# Estimates from a network trained on simulations for real and hypothetical materials

ML-r2SCAN meta-GGA predicts that Ti₃MoNi₂B₄ [#38] has a DOS at E_F of 0.477 per eV per atom.
ML-r2SCAN meta-GGA gives InI₄F₁₃ [#82] a m_h (∥ ab) of 13.1 m_e.
ML-r2SCAN meta-GGA predicts that Mg₆Zr₃Cu₃Tc₃Pt [#129] has a C33 of 141 GPa.
ML-PBEsol+U gives CaPtO₃ [#15] a refractive index anisotropy (Δn) of 0.471.
ML-r2SCAN meta-GGA gives Ba₃Mg₃NbAl₆Se₃ [#123] a perceptual lightness L* of 72.1.
ML-r²SCAN shifted to the HSE06 gap gives KNaLaTaO5 [P4/nmm] an energy at which direct absorption first reaches 10 per micrometre of 6.54 eV.
ML-HSE06 hybrid DFT gives the (010) surface of FePtInO5 [P1] (from the bulk band edges) an electron affinity χ of 4.73 eV.
ML-r2SCAN meta-GGA predicts that Ca₃CdON₂ [#123] has a predicted dE_g/d ln V of 1.30 eV.
ML-HSE06 hybrid DFT predicts that matlockite-type SrIF has a clamped-ion polarisability of 8.1 Å³ per formula unit.
ML-r2SCAN meta-GGA predicts that CaGa4SiB2IrO14 [R-3] has a max. polar LO freq. of 1191 cm⁻¹.
ML-r2SCAN meta-GGA gives ScSiBi₄ [#129] an rms band velocity at the Fermi level of 7.51 ×10⁵ m/s.
ML-r²SCAN+rVV10 and r²SCAN predicts that Cs₁₄MgTi₇Be₃Te₂₅ [#198] has a band strength A of the most intense IR absorption of 1523 km/mol.
ML-r2SCAN meta-GGA predicts that PuCoSi2 [P21/m] has an absorption cross section per unit volume of a small sphere in water from 700 to 1350 nm of 5.10 μm²/μm³.
ML-r²SCAN shifted to the HSE06 gap predicts that ZnVS₂ [#160] has a double refraction for 589 nm light of 0.35.
ML-r2SCAN meta-GGA gives CaYRh2Sn4 [Amm2] an intensity reflection coefficient at 550 nm of 47.0 %.
ML-r2SCAN meta-GGA gives Sm₃MnAlO₇ [#173] (remark: 4f levels left out) a predicted dE_g/d ln V of 1.31 eV.